Estimates for ideal, clean interfaces

{"compound": "hexagonal CrSb(0001) deposited on orthorhombic ZrSi(001)", "method": "ML-estimated r2SCAN+rVV10", "W_sep [J m⁻²]": 2.49}
{"compound": "P4/mmm NbRu(101) on Cmcm TaB(001)", "method": "ML-estimated r2SCAN+rVV10", "W_sep [J m⁻²]": 4.97}
{"compound": "cubic Au(111) deposited on cubic Na(110)", "method": "ML-estimated r2SCAN+rVV10", "W_sep [J m⁻²]": 1.66}
{"compound": "Fd-3m MgSc2S4(110) on P-43m Cu3VS4(110)", "method": "ML-estimated r2SCAN+rVV10", "W_sep [J m⁻²]": 1.35}
{"compound": "orthorhombic Nb5B6(010) deposited on orthorhombic Cu3Sn(100)", "method": "ML-estimated r2SCAN+rVV10", "W_sep [J m⁻²]": 3.44}
{"compound": "cubic LuS(100) deposited on trigonal La2O3(01-11)", "method": "ML-estimated r2SCAN+rVV10", "remark": "this method failed a lab check: work of separation", "W_sep [J m⁻²]": 1.19}
{"compound": "InSe(0001) [P-6m2] deposited on orthorhombic SrZnO2(001)", "method": "ML-estimated r2SCAN+rVV10", "W_sep [J m⁻²]": 0.45}
{"compound": "monoclinic La2Si2O7(011) deposited on tetragonal SnO(001)", "method": "ML-estimated r2SCAN+rVV10", "W_sep [J m⁻²]": 0.32}
{"compound": "hexagonal SrP(10-10) deposited on rhombohedral Ba2NF(10-14)", "method": "ML-estimated r2SCAN+rVV10", "W_sep [J m⁻²]": 1.04}
{"compound": "tetragonal CuBS2(101) deposited on rhombohedral B6O(01-12)", "method": "ML-estimated r2SCAN+rVV10", "W_sep [J m⁻²]": 1.82}
{"compound": "cubic C(110) deposited on cubic Ca2Ta2O7(100)", "method": "ML-estimated r2SCAN+rVV10", "W_sep [J m⁻²]": 1.13}
{"compound": "cubic LiH(100) deposited on orthorhombic Bi2O2S(110)", "method": "ML-estimated r2SCAN+rVV10", "W_sep [J m⁻²]": 0.61}
{"compound": "hexagonal Pm(0001) deposited on tetragonal CuInS2(101)", "method": "ML-estimated r2SCAN+rVV10", "remark": "this method failed a lab check: work of separation", "W_sep [J m⁻²]": 2.7}
{"compound": "hexagonal Ru(0001) deposited on tetragonal Bi2MgO6(101)", "method": "ML-estimated r2SCAN+rVV10", "remark": "this method failed a lab check: work of separation", "W_sep [J m⁻²]": 3.93}
{"compound": "tetragonal Sn(110) deposited on cubic BAs(110)", "method": "ML-estimated r2SCAN+rVV10", "remark": "this method failed a lab check: work of separation", "W_sep [J m⁻²]": 1.18}
{"compound": "Im-3m W(110) on Fm-3m AgBr(100)", "method": "ML-estimated r2SCAN+rVV10", "remark": "this method failed a lab check: work of separation", "W_sep [J m⁻²]": 1.76}
{"compound": "orthorhombic YSi(010) deposited on triclinic CaGe2O5(100)", "method": "ML-estimated r2SCAN+rVV10", "remark": "this method failed a lab check: work of separation", "W_sep [J m⁻²]": 2.36}
{"compound": "cubic TiCoSb(100) deposited on cubic MgO(100)", "method": "ML-estimated r2SCAN+rVV10", "W_sep [J m⁻²]": 0.97}
{"compound": "CuZn(110) in contact with Ta-terminated TaN(0001) (ε-TaN structure)", "method": "ML-estimated r2SCAN+rVV10", "remark": "this method has passed no lab check, and failed one on pairs that react", "W_sep [J m⁻²]": 4.92}
{"compound": "cubic ScSb(100) deposited on monoclinic Ni3Sn4(100)", "method": "ML-estimated r2SCAN+rVV10", "W_sep [J m⁻²]": 1.87}
{"compound": "Fm-3m Al(100) on I-42m Cu2CdSnS4(001)", "method": "ML-estimated r2SCAN+rVV10", "remark": "this method failed a lab check: work of separation", "W_sep [J m⁻²]": 1.02}
{"compound": "cubic Au(111) deposited on cubic HoTl(110)", "method": "ML-estimated r2SCAN+rVV10", "W_sep [J m⁻²]": 2.53}
{"compound": "Ca(001) in contact with W-terminated WC(0001) (tungsten carbide type)", "method": "ML-estimated r2SCAN+rVV10", "remark": "this method has passed no lab check, and failed one on pairs that react", "W_sep [J m⁻²]": 2.11}
{"compound": "hexagonal Ti(0001) deposited on orthorhombic PdSi(111)", "method": "ML-estimated r2SCAN+rVV10", "W_sep [J m⁻²]": 4.29}
{"compound": "rhombohedral Bi2Se3(0001) deposited on tetragonal ZnSnAs2(110)", "method": "ML-estimated r2SCAN+rVV10", "W_sep [J m⁻²]": 0.22}
{"compound": "Ba(110) in contact with BeO(11−20) (wurtzite type)", "method": "ML-estimated r2SCAN+rVV10", "remark": "this method failed a lab check: a work of adhesion's change between two substrates", "W_sep [J m⁻²]": 0.53}
{"compound": "C2/m BiSe2(100) on R3m GeTe(11-20)", "method": "ML-estimated r2SCAN+rVV10", "W_sep [J m⁻²]": 0.86}
{"compound": "Cu3Au(111) on MgB-ended MgB2(10−14) (aluminium diboride structure)", "method": "ML-estimated r2SCAN+rVV10", "remark": "this method has passed no lab check, and failed one on pairs that react", "W_sep [J m⁻²]": 2.52}
{"compound": "tetragonal MoO2(100) deposited on orthorhombic LaGaO3(110)", "method": "ML-estimated r2SCAN+rVV10", "remark": "this method failed a lab check: work of separation", "W_sep [J m⁻²]": 1.59}
{"compound": "cubic Cu(100) deposited on cubic KZnF3(100)", "method": "ML-estimated r2SCAN+rVV10", "remark": "this method failed a lab check: work of separation", "W_sep [J m⁻²]": 0.94}
{"compound": "tetragonal ZnSnAs2(110) deposited on monoclinic XeF4(10-2)", "method": "ML-estimated r2SCAN+rVV10", "W_sep [J m⁻²]": 1.78}
{"compound": "cubic Ni3Ge(110) deposited on cubic TiC(100)", "method": "ML-estimated r2SCAN+rVV10", "W_sep [J m⁻²]": 3.39}